Rough figures, taken from calculations and perturbed at random.

The value we adopt for the approximate r²SCAN+rVV10 work of separation of the Ni(111)/RbNdS₂(0001) interface (remark: this method failed a lab check: work of separation) is 0.6 J/m².
For the hole barrier from the first layer into the second for the interface of In₀.₂₅Al₀.₇₅As₀.₈₁₂₅Sb₀.₁₈₇₅ with AlAs₀.₃₇₅Sb₀.₆₂₅ on a (001) InP substrate, the approximate HSE06 + SOC value is about -0.18 eV.
Turning to a NbAs(001)/ZnSe(100) stack (remark: this method failed a lab check: a barrier's change between two metals on one substrate), the approximate r²SCAN+rVV10 with HSE06 band edges hole barrier amounts to 1.62 eV.
With exchange and correlation described by approximate r²SCAN+rVV10 with HSE06 band edges, the conduction offset (film less substrate) for InGaO₃(0001) on a ScAl₃N₄(010) [wurtzite (11-20)] substrate is about -4.2 eV.
The approximate HSE06 prediction for the partition energy (inside In0.5Al0.5P less inside In0.5Ga0.5P) of In₀.₅Al₀.₅P on In₀.₅Ga₀.₅P(001) with F incorporated interstitially at the interface (1.55×10¹⁴ per cm²) is about -0.7 eV.
